Estimates, from a fitted model

# ML-estimated formation enthalpy [eV/at.]; ML-estimated bulk modulus [GPa]; ML-estimated average volume per atom [Å³]; ML-estimated Young's modulus [GPa]; ML-estimated thermal conductivity κ [W/m·K]
F$_{4}$Gd$_{2}$O: -4.25, 108, 13.43, 132, 2.52
orthorhombic In$_{2}$C$_{3}$ (Pnnm, #58): 0.45, 92, 15.18, 128, 18.7
Sm$_{2}$NiN$_{3}$: -1.20, 152, 13.38, 210, 5.4
CaNiSO: -1.78, 68, 16.00, 89, 4.57
CoI$_{3}$: -0.26, 14.0, 33.9, 21.3, 1.08
As2Si2S7 (P21/c): -0.49, 13.6, 24.1, 23.6, 2.50
AuAs: 0.03, 63, 20.8, 54, 11.1
YbO$_{2}$: -3.15, 177, 12.00, 181, 5.8
BrTi$_{3}$: -0.60, 94, 18.01, 115, 3.01
rhombohedral Hf$_{2}$Mo$_{3}$ (R$\bar{3}$m, #166): -0.13, 192, 17.97, 196, 35.8
CuHgOCl: -0.64, 44.3, 18.81, 32.6, 1.11
trigonal Sr(HO)$_{2}$ (P$\bar{3}$m1, #164): -2.01, 31.4, 12.00, 48.1, 8.5
tetragonal HfH (P4$_{2}$/mmc, #131): -0.45, 124, 12.28, 154, 30.9
Sr$_{2}$YNi$_{3}$O$_{7}$: -2.32, 130, 12.21, 170, 2.96
Ag8SnTe6: -0.17, 41.6, 26.1, 32.9, 0.268
CeSn$_{2}$O$_{6}$: -2.53, 161, 12.89, 195, 8.2
orthorhombic SiSn$_{2}$ (Pmma, #51): 0.05, 57, 28.7, 76, 10.7
CeGeO4: -2.84, 171, 12.67, 175, 8.0
Ba$_{4}$Ca$_{2}$H$_{14}$O$_{13}$: -1.93, 35.6, 11.52, 49.4, 1.95
La$_{2}$Pb: -0.64, 46.3, 34.0, 61, 2.84
CaCu$_{2}$O$_{2}$: -1.63, 92, 13.38, 82, 2.02
CoAl$_{2}$Ag: -0.29, 132, 14.00, 178, 9.7
ZnBr$_{3}$: -0.92, 10.9, 31.8, 15.4, 1.15
Fe4Rh (P63/mmc): -0.06, 159, 12.61, 188, 38.4
Ni3Tl2: 0.03, 105, 15.76, 104, 14.1
trigonal Be$_{3}$Bi$_{2}$ (P$\bar{3}$m1, #164): 0.12, 60, 18.79, 69, 7.1
Ca3MoN4: -1.12, 82, 16.10, 101, 5.2
Zr$_{2}$In: -0.39, 97, 22.3, 135, 14.9
K3As2F9: -2.58, 17.0, 16.73, 25.0, 1.02
Ir$_{6}$Cl$_{2}$O$_{11}$: -0.80, 192, 12.39, 164, 31.8
RbYbF$_{4}$: -3.89, 49.4, 16.49, 66, 2.07
Tl(AgNi)$_{2}$: 0.12, 104, 15.92, 91, 36.3